SrZn2Al9 (P6/mmm, No. 191) was studied in ML-r2SCAN, where its resistivity–mean free path product along the worst axis equals 12.7 ×10⁻¹⁶ Ω m².

Within ML-r2SCAN, NbNi2Ge2 (P-3m1, No. 164) is found to have a resistivity–mean free path product along the worst axis of 14.4 ×10⁻¹⁶ Ω m².